crystal & space group & case & functional & remark & result \\
\hline
radium cadmium dysprosium oxide (RaCdDy4O8) & Pmc21 & - & ML-PBE0 & without LO-TO splitting & highest phonon wavenumber at q = 0 (without LO–TO splitting) 626 cm-1 \\
GeRhZn3 & P21/m & - & ML-r²SCAN & - & formation energy from the elements -0.22 eV per atom \\
Sb2Sr2O7 & C2/m & - & ML-HSE & - & estimated band gap 3.97 eV \\
Al3Sc(111) bonded to ZrO2(110) (polar orthorhombic hafnia type) & - & - & ML-r2SCAN+rVV10 with HSE06 band edges & - & φBn 1.42 eV \\
palladium iron oxide (Pd9Fe4O24) & C2 & - & ML-r2SCAN+U & - & average electron effective mass 2.9 m_0 \\
CsAg2NbSe4 & Ama2 & - & ML-r2SCAN+rVV10 & - & estimated band gap 1.72 eV \\
Y12Nb3Fe3Pd4C8 & P4/nmm & - & ML-GGA-PBEsol & - & formation energy from the elements -0.53 eV per atom \\
AlGaN2(10-10)–RhGa interface & - & - & ML-r2SCAN with HSE06 band edges & this method failed a lab check & φBn 1.97 eV \\
amorphous Al0.41Zr0.33Zn0.26O0.952N0.389 & - & - & ML-r2SCAN+rVV10 & a learned potential made the glass & Young modulus 137 GPa \\
Tb4MnFe2RhO12 & P1 & - & ML-r2SCAN+U & without LO-TO splitting & highest phonon wavenumber at q = 0 (without LO–TO splitting) 656 cm-1 \\
scandium aluminum phosphide (ScAl3P4) & Cm & Al_Sc–Sc_Al double antisite, charge: 0 & ML-r²SCAN & - & formation energy of a close antisite pair -0.41 eV \\
rubidium cerium niobium oxide (RbCeNb2O7) & Imma & (121) slab & ML-r²SCAN & - & E_surf 0.75 J m-2 \\
amorphous Al24Se41S35 (at.%) & - & - & ML-r2SCAN+rVV10 & a learned potential made the glass & Young modulus 21.9 GPa \\
bismuth indium gallium sulfide (BiInGa2S6) & C2/c & - & ML-r2SCAN, without spin-orbit coupling, over all directions & - & average electron effective mass 0.53 m_0 \\
C(SeO3)2 & P21 & - & ML-r2SCAN+rVV10 & - & K0 23.0 GPa \\
iridium rhodium boride (Ir4RhB4) & P-1 & - & ML-r²SCAN & - & plasma frequency 3.67 eV \\
titanium tantalum nickel carbide (TiTa3Ni2C2) & P3m1 & - & ML-r²SCAN & - & shear modulus 89 GPa \\
PbBAsO5 & P31 & - & ML-HSE & - & high-frequency dielectric constant ε∞ 3.50 \\
barium zirconium titanium sulfide (Ba2ZrTiS6) & Cm & F dopant on a S site & ML-HSE & further charges may be stable & E(0/−) - E_VBM 1.48 eV \\
indium tin tungsten oxide (In2SnWO8) & Cmmm & - & ML-r²SCAN & - & average electron effective mass 0.71 m_0 \\
Y impurity in HCP Co at T = 550 K & - & - & ML-r²SCAN & - & Gibbs free energy of grain boundary segregation -1.38 eV \\
amorphous SiO2/HfO2 with an oxide layer of 75% Ba and 25% Ag & - & - & ML-r²SCAN & a learned potential made the glass; this method failed a lab check; the HfO2 is largely crystalline & threshold voltage shift ΔVth -1.344 V \\
lithium magnesium neptunium sulfide (Li2Mg3NpS6) & C2/m & - & ML-r²SCAN & without LO-TO splitting & highest phonon wavenumber at q = 0 (without LO–TO splitting) 364 cm-1 \\
In-Mo compound In6Mo & C2/m & - & ML-r²SCAN & - & plasma frequency 3.89 eV \\
VZn2AgTeF13 & P21/c & - & ML-r²SCAN & - & average electron effective mass 18.1 m_0 \\
Nb3V2Se11S & C2/m & neutral S monovacancy, S-rich & ML-r2SCAN+rVV10 & - & E_f 2.35 eV \\
Os(0001) bonded to ThH2-type Pt2Si(100) & - & - & ML-r2SCAN+rVV10 & this method failed a lab check & work of interfacial separation per unit area 4.05 J m-2 \\
GaSb0.625As0.375/Al0.0625Ga0.9375As0.75Sb0.25 heterojunction on GaSb(001) & - & - & ML-HSE06 + SOC & this method failed a lab check & valence-band edge of GaAs0.375Sb0.625 above that of Al0.0625Ga0.9375As0.75Sb0.25 0.08 eV \\
KMgBr3 & P63/mmc & - & ML-r2SCAN and r2SCAN+rVV10 & - & ε(0) 9.0 \\
GaHfBO5 & P21/c & - & ML-r²SCAN & - & formation energy from the elements -2.85 eV per atom \\
Cl in Ta at 400 K & - & - & ML-r²SCAN & - & Gibbs free energy of grain boundary segregation -1.91 eV \\
Ca-Y-Cu-Ag compound Ca9Y5Cu5Ag6 & P4/mmm & - & ML-r²SCAN & - & estimated band gap 0.00 eV \\